Surrogate-model predictions for materials that may not exist.

monoclinic Ba2LiN4Re [No. 11], Mg-for-Li substitution
functional: ML-HSE06
remark: further charges may be stable
transition level above valence band (+1/0): 2.79 eV

triclinic CdCuKSSe3Ti [No. 1]
functional: ML-HSE06
predicted band gap: 2.35 eV

orthorhombic BrSbSe (101) [No. 62], from the bulk band edges
functional: ML-r2SCAN+rVV10
ionization energy: 6.12 eV

monoclinic BrCl6Ru [No. 15]
functional: ML-HSE06
predicted band gap: 1.53 eV

Ba8CeTi2GeO16 [P-1]
functional: ML-PBEsol+U
remark: without LO-TO splitting
top optical phonon: 741 cm-1

triclinic Ba8O32Sr7W [No. 1]
functional: ML-r2SCAN
energy of formation: -2.05 eV/atom

RhAs2 [P21/c], (010) surface, from the bulk band edges
functional: ML-r2SCAN
ionization energy: 5.41 eV

titanium in copper at 750 K
functional: ML-r2SCAN
free energy of segregation to grain boundaries: -0.43 eV

monoclinic Ac2KO6Ta [No. 12]
functional: ML-r2SCAN+rVV10
shear modulus: 43.6 GPa

monoclinic Ag4Ga6Mg3Pr9Zn2 (40-3) [No. 12]
functional: an ML model of the study of adsorption in HSE06+D4 (starting from r2SCAN's structures)
adsorption energy of H by HSE06+D4: -0.97 eV

cubic Ga5O12Y3 [No. 230], N-for-O substitution
functional: ML-HSE06
remark: further charges may be stable
transition level above valence band (0/-1): 2.58 eV

cubic BeFe2Mo [No. 225]
functional: ML-r2SCAN
plasma frequency: 3.32 eV

diamond (C), substitutional Al atom
functional: ML-DD-RSH-CAM
remark: further charges may be stable
transition level above valence band (0/-1): 1.20 eV

cubic MgS(100) on trigonal Pr2O3(01-11)
functional: ML-r2SCAN+rVV10 with HSE06 band edges
remark: 4f levels left out
valence offset (film less substrate): 0.91 eV

rhombohedral AsGaMgSe [No. 160], temperature: 300
functional: ML-r2SCAN+rVV10
mean lattice thermal conductivity with one isotope of each element at 300 K by the Boltzmann equation in r2SCAN: 22.4 W/(m K)

tetragonal Ag4Al8In4La3Sr5 [No. 119]
functional: ML-r2SCAN
plasma frequency: 2.36 eV

SrZrO3/LaYO3 heterostructure (substrate: K0.5Na0.5NbO3(001))
functional: an ML model of a dielectric-dependent hybrid + SOC
remark: this method failed a lab check
electron barrier from the first layer into the second: 1.53 eV

amorphous Ag5Se89S6
functional: ML-r2SCAN with HSE06's shift
remark: a learned potential made the glass; this method failed a lab check
predicted Tauc gap: 1.14 eV

Fm-3m ZrB12(100) on P-3m1 SnS2(0001)
functional: ML-r2SCAN+rVV10 with HSE06 band edges
remark: this method failed a lab check
electron barrier: 0.55 eV

Ba6As2NS [P21/c], (11-3) surface
functional: ML-r2SCAN
surface energy: 0.39 J/m2

orthorhombic CCs2O2 [No. 71]
functional: ML-r2SCAN
mean electron mass: 1.02 m_e

zircon-type YVO4(100) with a tetragonal Ba2SnO4(001) overlayer
functional: ML-r2SCAN+rVV10
remark: this method failed a lab check
work of separation: 0.64 J/m²

Au3Mo on amorphous SiO2
functional: ML-r2SCAN
remark: a learned potential made the glass; this method failed a lab check
effective work function: 4.60 eV

a-FeTaGaB (atomic ratio Fe:Ta:Ga:B = 49:18:17:16)
functional: ML-r2SCAN
remark: a learned potential made the glass; the modulus is about 15% above a fully relaxed glass's
Young's modulus: 150 GPa